Machine-learning estimates for known or invented materials (not simulated directly).

## Ga10Sc4P6N3 in Pmn21, No. 31
ML-PBEsol results
electrical resistivity at 300 K: 53 μΩ-cm

## La2YInGe4Ir3 in Immm, No. 71
ML-r2SCAN results
electrical resistivity at 300 K: 63 μΩ-cm

## GaTi2Si in P21/c, No. 14
ML-r2SCAN results
electrical resistivity at 300 K: 33 μΩ-cm

## Th6Se2S in P21/c, No. 14
ML-r2SCAN results
electrical resistivity at 300 K: 147 μΩ-cm